The following values are all machine-learning estimates of the named functional's results, rather than calculations or measurements. Some random noise has been added.

The surrogate r2SCAN result for the work of adhesion (energy per area to part the interface into relaxed surfaces, leaving the impurity where the energy is lower) of the Cu(111)/Zr-ended ZrB2(0001) (aluminium diboride structure) interface with Cl at an areal density of 13.2 nm^-2 (remark: not checked against measurements) is 0.25 J/m2.
The surrogate r2SCAN+rVV10 value of the work of adhesion (energy per area to part the interface into relaxed surfaces, leaving the impurity where the energy is lower) for the W(110)/Fe2P-type Pd2Si(11-21) stack with 13.2 O atoms per square nanometre between the layers (remark: this method has passed no lab check, and failed one on pairs that react) is 1.0 J/m2.
[surrogate r2SCAN] The relaxed separation energy per unit area for In(101) on Ni2Si(210) (Co2Si structure) with an amount of S equivalent to 0.33 ML trapped beneath the film (remark: not checked against measurements) is 1.06 J/m2.
The interfacial work of separation for the Pb(001)/Pd2Si(10-11) (Fe2P structure) interface after the addition of S at a dose of 1.3e15 cm^-2 (remark: this method has passed no lab check, and failed one on pairs that react), according to surrogate r2SCAN+rVV10, is 1.3 J/m².
Note that the surrogate r2SCAN+rVV10 interfacial work of separation (both surfaces relaxed, impurity retained by the one that binds it more strongly) for NiAl(110) on Ta-ended Ta2B(001) (CuAl2 structure) with 3.0e14 atoms/cm² of Cl trapped beneath the film (remark: this method has passed no lab check, and failed one on pairs that react) is 1.5 J/m².
The separation energy per unit area (after relaxation, impurity kept on the side that minimizes the energy) for Au(111) on Mo-ended CuAl2-type Mo2B(001) with a sheet density of 1.1e15 Cl atoms per cm² trapped beneath the film (remark: not checked against measurements), according to surrogate r2SCAN, is 0.0 J/m².
Surrogate r2SCAN+rVV10 puts the relaxed work of separation for an interface holding 0.55 ML of O between Na(110) and LaAlO3(10-10) (rhombohedral perovskite structure) (remark: this method failed a lab check: a work of adhesion's change between two substrates) at about 1.4 J/m2.
In the case of an overlayer of CuPd(110) on VN(001) (rock salt structure) with B at 13.3 atoms per nm² at the buried interface (remark: not checked against measurements), the relaxed work of separation from surrogate r2SCAN is 1.5 J/m².
System: Sb(0001) deposited over 12.4 H atoms per square nanometre on LaOBr(001) (matlockite structure) (remark: not checked against measurements); functional: surrogate r2SCAN; work of separation after relaxation: about 0.1 J/m².
When the Al3Sc(111)/rock salt-type TaN(001) interface with B at 0.70 monolayer coverage (remark: this method has passed no lab check, and failed one on pairs that react) is treated with surrogate r2SCAN+rVV10, the film-substrate work of separation (including relaxation, with the impurity remaining on the surface where it is more stable) is 2.5 J/m².
